{"formula": "C₁₁H₉BrN₄S", "sg": "Pc", "case": "evaluated at temperature T = 300 K", "xc": "ML-r2SCAN meta-GGA", "lattice thermal conductivity κl in the absence of isotopic disorder [W m⁻¹ K⁻¹]": 1.19}
{"formula": "AgNb₄K₃F₂₄", "sg": "P4₂/mcm", "xc": "an ML model of an optimally tuned hybrid with spin-orbit coupling", "estimated band-gap energy [eV]": 7.97}